A fitted model's guesses for real and hypothetical materials (not calculations).

Calculations on Ba3Mg3Mn8IF27 in P1 with ML-r2SCAN+U yield a conduction-band effective mass of 0.6 m0.